Estimated by a model fitted to DFT

Q: What does estimated r²SCAN+rVV10 give for cubic PtP2 (100) with a cubic PdCu3 (100) overlayer (remark: this method failed a lab check: work of separation)?
A: The work per unit area to separate the interface into two free surfaces is 2.86 J m⁻².